ML-r2SCAN gives SrPbTeO₆ in P312 (calculated at 300 K) a median mean free path of heat-carrying phonons of 34.3 nm.
ML-r2SCAN gives CuHgFeS3 in C2 (at 300 K) a median mean free path of heat-carrying phonons of 55 nm.
ML-r2SCAN gives Si₂TeO₅ in C2/c (calculated at 300 K) a median mean free path of heat-carrying phonons of 17.7 nm.
ML-r2SCAN predicts that Mg3Mn2N4 in Pnma (at 300 K) has a median mean free path of heat-carrying phonons of 39 nm.
ML-r2SCAN+rVV10 predicts that K2CaUS4 in P2/m (at 300 K) has a median mean free path of heat-carrying phonons of 25.6 nm.
ML-r2SCAN+rVV10 gives Mg₂Sn₃S₈ in C2/m (calculated at 300 K) a median mean free path of heat-carrying phonons of 84 nm.
ML-r2SCAN+U predicts that Li₂CaAlCr₂F₁₂ in R-3m (calculated at 300 K) has a median mean free path of heat-carrying phonons of 13.5 nm.
ML-r2SCAN gives Cs₂La₂S(PS₄)₂ in P2₁/m (calculated at 300 K) a median mean free path of heat-carrying phonons of 18.4 nm.
ML-r2SCAN gives Nd6TeO12 in R-3 (at 300 K) a median mean free path of heat-carrying phonons of 63 nm.
ML-r2SCAN predicts that AlGa3P4 in P-43m (at 300 K) has a median mean free path of heat-carrying phonons of 627 nm.
ML-r2SCAN+U+rVV10 predicts that Mg₁₀CoNiO₂₄ in P2₁ (calculated at 300 K) has a median mean free path of heat-carrying phonons of 41 nm.
ML-r2SCAN+U predicts that Ca₇AgZn₈O₁₆ in Pmn2₁ (calculated at 300 K) has a median mean free path of heat-carrying phonons of 17.3 nm.
ML-r2SCAN+rVV10 predicts that Ba₃Te₂Se in P-3m1 (calculated at 300 K) has a median mean free path of heat-carrying phonons of 25.1 nm.
ML-r2SCAN predicts that GdY10Lu5O24 in C2 (at 300 K) has a median mean free path of heat-carrying phonons of 153 nm.
ML-r2SCAN gives SrPt₂Se₃ in P4₁2₁2 (calculated at 300 K) a median mean free path of heat-carrying phonons of 7.8 nm.
ML-r2SCAN gives SrHfTi₃B₂O₁₂ in P3m1 (calculated at 300 K) a median mean free path of heat-carrying phonons of 6.2 nm.
ML-r2SCAN+rVV10 predicts that YSbSe₃ in P2₁/m (calculated at 300 K) has a median mean free path of heat-carrying phonons of 43 nm.
ML-r2SCAN+rVV10 predicts that Cs₂Ca₂MgHg₂Sb₄ in P-3m1 (calculated at 300 K) has a median mean free path of heat-carrying phonons of 14.0 nm.
ML-r2SCAN predicts that SrVS₃ in Cc (calculated at 300 K) has a median mean free path of heat-carrying phonons of 7.0 nm.
ML-r2SCAN+rVV10 predicts that Al2VS4 in C2/m (at 300 K) has a median mean free path of heat-carrying phonons of 36.4 nm.
ML-r2SCAN+U predicts that Pb7O2(AsO6)(AsO4) in Imma (at 300 K) has a median mean free path of heat-carrying phonons of 5.7 nm.
ML-r2SCAN gives YPO₄ (yttrium(III) phosphate) in I4₁/amd (calculated at 300 K) a median mean free path of heat-carrying phonons of 55 nm.
ML-r2SCAN+rVV10 predicts that ZnGa₂Se₄ (zinc selenogallate) in I-4 (calculated at 300 K) has a median mean free path of heat-carrying phonons of 103 nm.
ML-r2SCAN gives BaMg₂As₂O₈ in R-3 (calculated at 300 K) a median mean free path of heat-carrying phonons of 11.3 nm.